# Learned estimates of DFT results for real and hypothetical materials

crystal, functional, remark, valence band offset (first layer relative to the second layer) [eV]
"Zn0.8125Mg0.1875Te/Hg0.4375Cd0.125Mg0.4375Se heterojunction, coherently strained to (001)-oriented GaSb", ML-HSE06+SOC, this method failed a lab check, 0.7